Estimates from a network trained on simulations

| compound | symmetry | theory | ε∞ |
|---|---|---|---|
| Cd5PdO6 | C2/m | ML-HSE06 hybrid DFT | 5.37 |